Properties predicted by machine learning for possibly hypothetical materials (not first-principles results).

When Mg6Rh5Pt in Immm, #71 is calculated with ML-r²SCAN, the bulk modulus is 131 GPa.